Estimated by a model fitted to DFT

1. 2H-AlN, Cd on the Al site paired with a La_Al substitution: ML-HSE06 binding energy (Fermi level at the conduction band's bottom) 0.01 eV
2. ZB InP, F replacing a P atom paired with an O atom at an interstitial site: ML-HSE06 pair binding energy for a Fermi level at the conduction band's bottom 0.9 eV
3. bixbyite In2O3 [Ia-3], F on O's site next to interstitial O: ML-estimated HSE06 binding energy associated with F_O(+1) + O_i(0) → F_O–O_i(+1) 0.21 eV
4. sinoite (Si2N2O), C_O substitution next to Ga on the Si site: estimated HSE06 complex binding energy, C_O(0) + Ga_Si(-1) → C_O–Ga_Si(-1) -0.07 eV
5. zinc-blende ZnSe, first-neighbour pair formed by one Hf atom in place of a host Zn atom and the Al-on-Zn substitution: ML-estimated HSE06 charge-neutral pair binding energy 0.14 eV
6. Si3N4, C on interstitial sites in charge state -2, β-phase: ML-predicted r2SCAN rate-limiting migration barrier 1.01 eV
7. 4H-SiC, 1NN complex of Se on the Si sublattice with the S-on-C substitution: ML-estimated HSE06 binding energy (positive if they attract) (Fermi level at the conduction band's bottom) 1.56 eV
8. Ge, defect pair of a substitutional C dopant and a vanadium interstitial: estimated HSE association energy (E_F = E_v + E_g/2, positive if bound) 0.26 eV
9. fluorite CeO2, Si_Ce substitutional defect next to a vacant O site: estimated HSE06 binding energy of the complex formed via Si_Ce(0) + v_O(+1) → Si_Ce–v_O(+1) 0.57 eV
10. monoclinic HfO2 [P21/c], interstitial lithium beside fluorine substituting for oxygen: ML-estimated HSE06 binding energy (positive if they attract) (between neutral defects) 0.73 eV
11. zinc-blende ZnS [F-43m], sodium replacing a zinc atom beside hafnium in place of one zinc atom: surrogate HSE06 (remark: shallow levels aren't counted) ε(0/-1) − E_V 3 eV
12. diamond, Co in place of one C atom next to interstitial Cu: ML-estimated HSE06 binding energy associated with Co_C(+1) + Cu_i(+1) → Co_C–Cu_i(+2) 0.02 eV
13. hexagonal La2O3, 1NN complex of the Cu interstitial with Zn occupying one La site: ML-HSE06 binding energy of the pair in charge state -4 0.47 eV
14. zircon, ZrSiO4, first-neighbour pair formed by substitutional N on the O site and Sn substituting for Si: ML-HSE06 neutral binding energy 0.28 eV
15. wurtzite BeO, As_O with a neighbouring V_O in charge state +1: ML-predicted r2SCAN diffusion barrier 4.28 eV
16. SiGe, ordered as zinc blende (the real alloy is random), Mg substituting for Si paired with a vacancy left by a missing Ge atom at nearest-neighbour distance: ML-predicted HSE06 (remark: shallow levels aren't counted) transition level above valence band (-1/-2) 0.57 eV
17. alpha-CaF2, Y on Ca's site next to interstitial Cu: ML-predicted HSE06 energy gain upon Y_Ca(+1) + Cu_i(+1) → Y_Ca–Cu_i(+2) -0.31 eV
18. diamond cubic Si [Fd-3m], I on Si's site next to Pt on Si's site: ML-estimated HSE06 (remark: shallow levels aren't counted) ε(0/-1) referenced to the valence band edge 1.03 eV
19. bulk 2H-MoS2, Ta in interstitial configuration [+5]: surrogate HSE06 long-range migration barrier 1.53 eV
20. wurtzite GaN [P63mc], one Zr atom in place of a host Ga atom and O occupying one N site on neighbouring sites: surrogate HSE06 binding energy (Fermi level at the conduction band's bottom) -0.15 eV
21. cubic Sc2O3 [Ia-3], nearest-neighbor pair of a Mg_Sc substitution and Cl replacing an O atom: ML-HSE06 (remark: shallow levels aren't counted) ε(0/-1) referenced to the valence band edge 5.52 eV
22. alpha-Al2O3, single Fe atom replacing Al in the first coordination shell of the Fe-on-Al substitution: ML-estimated HSE06 (remark: shallow levels aren't counted) +2/+1 thermodynamic level (from VBM) 0.64 eV
23. β-Ga2O3, Ti_Ga-C_i complex: ML-predicted HSE06 association energy for Ti_Ga(+1) + C_i(+1) → Ti_Ga–C_i(+2) -0.49 eV
24. sphalerite-type CdTe, nearest-neighbour configuration of the K_i defect and Fe at an interstitial site: ML-predicted HSE06 (remark: shallow levels aren't counted) ε(+2/+1) above the valence band maximum 0.63 eV
25. tetragonal SrTiO3, vacancy on the Sr sublattice immediately neighbouring one Ni atom in an interstitial position: ML-estimated HSE06 binding energy (positive if they attract) (v_Sr(0) + Ni_i(+2) → v_Sr–Ni_i(+2)) 1.17 eV
26. zircon-type HfSiO4, substitutional La on the Hf sublattice next to a V_Si vacancy: ML-predicted HSE06 (remark: shallow levels aren't counted) charge transition level (+1/0) below the conduction band minimum 6.53 eV
27. rutile GeO2 [P42/mnm], complex of one C atom in place of a host O atom and Si on the Ge sublattice at nearest-neighbour separation: ML-HSE06 stabilization energy of the pair in C_O(-1) + Si_Ge(0) → C_O–Si_Ge(-1) -0.15 eV
28. ZrO2 [P21/c], -3 state of As(Zr) diffusing via V(Zr), monoclinic: ML-estimated r2SCAN migration energy 3.2 eV
29. cuprite Cu2O, Mo in interstitial configuration with charge 0: ML-predicted r2SCAN migration barrier 0.8 eV
30. romarchite (SnO), extra C atom between lattice sites in the first coordination shell of a single Sc atom replacing Sn: ML-HSE06 binding energy (positive if they attract) (Fermi level at mid-gap) 1.11 eV
31. 2H-WS2, complex of Al substituting for W and substitutional Ti on the W sublattice: ML-predicted HSE06 fixed-charge binding energy for Al_W(-1) + Ti_W(0) → Al_W–Ti_W(-1) 0.14 eV
32. zinc-blende GaAs [F-43m], Ge_Ga-Na_Ga complex: ML-estimated HSE06 binding energy for all-neutral constituents 1.65 eV